Surrogate-model predictions

surrogate r²SCAN+rVV10 predicts that D8m V5Si3 (100)/cubic HoTe (100) has an interfacial work of separation of 2.16 J/m2.
surrogate r²SCAN+rVV10 gives R-3m YOF(0001) on I4/mmm Dy2O2Te(101) an interfacial work of separation of 0.63 J/m2.